Machine-learning estimates for materials that may not exist (not simulated directly)

ML-r²SCAN run on intermetallic Cu3Tc2Pd (space group P4/mmm) finished: ωp = 5.08 eV